# Learned estimates of DFT results for materials that may not exist (not simulated directly)

ML-r2SCAN run on Mn in the Ag matrix (T = 500 K) finished: Gibbs energy of GB segregation = -0.01 eV
ML-r2SCAN run on Na in the Ru matrix (T = 600 K) finished: Gibbs energy of GB segregation = -0.94 eV
ML-r2SCAN run on Zr in the Ta matrix (T = 450 K) finished: Gibbs energy of GB segregation = -0.55 eV
ML-r2SCAN run on Sr in Ni at 500 K finished: Gibbs energy of GB segregation = -2.21 eV
ML-r2SCAN run on I in the Al matrix (T = 450 K) finished: Gibbs energy of GB segregation = -1.81 eV
ML-r2SCAN run on I in the Mo matrix (T = 400 K) finished: Gibbs energy of GB segregation = -1.78 eV
ML-r2SCAN run on S in the Ta matrix (T = 800 K) finished: Gibbs energy of GB segregation = -2.30 eV
ML-r2SCAN run on Ca in Ti at 700 K finished: Gibbs energy of GB segregation = -0.32 eV
ML-r2SCAN run on N in the Au matrix (T = 500 K) finished: Gibbs energy of GB segregation = -0.35 eV
ML-r2SCAN run on Mg in the Mo matrix (T = 600 K) finished: Gibbs energy of GB segregation = -0.52 eV
ML-r2SCAN run on Tc in the Pt matrix (T = 650 K) finished: Gibbs energy of GB segregation = 0.01 eV
ML-r2SCAN run on Tc in the Al matrix (T = 400 K) finished: Gibbs energy of GB segregation = -0.29 eV
ML-r2SCAN run on S in Au at 400 K finished: Gibbs energy of GB segregation = -0.72 eV
ML-r2SCAN run on Sr in the Ag matrix (T = 650 K) finished: Gibbs energy of GB segregation = -0.89 eV
ML-r2SCAN run on Mo in Al at 650 K finished: Gibbs energy of GB segregation = -0.34 eV
ML-r2SCAN run on Zn in the Co matrix (T = 600 K) finished: Gibbs energy of GB segregation = -0.15 eV